Output of a DFT surrogate for materials that may not exist (not simulated directly):

Mn3Te4Pt2Se6 (P63mc) by ML-r²SCAN+rVV10 => heat of formation with spin-orbit effects included -0.5 eV atom⁻¹
Sr3IrSn3 (C2/m) by ML-r2SCAN meta-GGA => E_coh 3.8 eV atom⁻¹
Rh5AlP (P4/mmm) by ML-r2SCAN meta-GGA => product of resistivity and electron mean free path along the least favourable axis 10 ×10⁻¹⁶ Ω m²
MnIn2I8 (P4_32_12) by ML-r²SCAN+U+rVV10 => estimated V(dE_g/dV) 1.7 eV
MgCuAgGa (F-43m) by ML-r2SCAN meta-GGA => interband part of Im ε(ω) at a photon energy of 1.5 eV 5.3
ErScO3 (P6_3cm) by ML-r2SCAN meta-GGA (remark: 4f levels left out) => band gap pressure coefficient 5 meV/GPa
PmTaBr8 (P2/c) by ML-r²SCAN+rVV10 shifted to the HSE06 gap => absorption threshold for vertical transitions at α = 10 μm⁻¹ 3.1 eV
In6TiO8(PO4)2 (C2) by ML-r2SCAN meta-GGA => largest shear piezoelectric strain coefficient 17 pC/N
NiPd2Zn (I4/mmm) by ML-r2SCAN meta-GGA => reflectance at 650 nm 63 %
Na3LaO3 (P3), at 300 K by ML-r2SCAN meta-GGA => 100 × κ_C/(κ_P + κ_C) 20
Ca6Zn4Bi6Mo2O31 (Imma) by ML-r2SCAN meta-GGA => cohesive energy including spin-orbit coupling 4.4 eV atom⁻¹
Ba4Si3Sn4GeO20 (I-4) by ML-r2SCAN meta-GGA => effective mass of the electron polaron 0.7 m_0